Estimates from a network trained on simulations for real and hypothetical materials.

ML-HSE06 on a learned potential's paths predicts that interstitial O (O_i) diffusion in tetragonal Sr3In2O6 (I4/mmm, No. 139) (ion charge: -2, path: the easiest) has an activation energy for migration of 0.88 eV.